- cubic KCl(110) on cubic C(110): ML-r2SCAN+rVV10 (remark: this method failed a lab check) W$_{sep}$ 0.30 J m⁻²
- orthorhombic BaSbO$_2$Cl (Cmcm), tellurium replacing chlorine (TeCl): ML-r2SCAN with HSE06 band edges (remark: further charges may be stable) acceptor level (0/-) above E$_v$ 1.51 eV
- tetragonal GaAg$_9$Sb$_2$ (P4/mmm): ML-DFT (r2SCAN) intraband plasma frequency 5.74 eV
- triclinic C$_{28}$H$_{12}$F$_4$I$_2$N$_2$ (P$\bar{1}$): ML-r2SCAN+rVV10 CBM effective mass 4.8 mₑ
- trigonal BaTi$_2$CoNiBiCu$_2$ (P3m1): ML-hybrid DFT (HSE06) estimated band-gap energy 0.00 eV
- rhombohedral MgMnGa$_2$O$_6$ (R3), at 300 K: ML-r2SCAN+U lattice thermal conductivity κ$_{pure}$ of isotopically pure material 12.1 W/(m·K)
- Pm-3n W(110) on F-43m InAs(110): ML-r2SCAN+rVV10 (remark: this method failed a lab check) W$_{sep}$ 2.90 J m⁻²
- monoclinic MnNi$_4$Ge$_6$(10$\bar{1}$) surface (Cm): ML-RPBE DFT-RPBE adsorption energy E$_{ads}$ of N 0.69 eV
- hexagonal ordered Zr$_{0.25}$Ti$_{0.75}$(10$\bar{1}$3) surface (P6$_3$/mmc): ML-r2SCAN+rVV10 E$_{surf}$ 2.22 J m⁻²
- cubic Si (Fd$\bar{3}$m), interstitial hydrogen (H$_{i}$): ML-hybrid DFT (HSE06) (remark: further charges may be stable) acceptor level (0/-) above E$_v$ 0.99 eV
- tetragonal SrCuBi$_2$ (I4/mmm): ML-r2SCAN+rVV10 formation enthalpy -0.46 eV atom⁻¹
- trigonal MnO$_2$ (P$\bar{3}$1m): ML-r2SCANh ε$_∞$ 8.6